Neural-network predictions.

ML-HSE06 gives Sr16CaNb2O24 (P-1) an estimated band-gap energy of 2.92 eV.
ML-HSE06 predicts that Zr2LiRb3O6 (No. 2) has an estimated band-gap energy of 5.36 eV.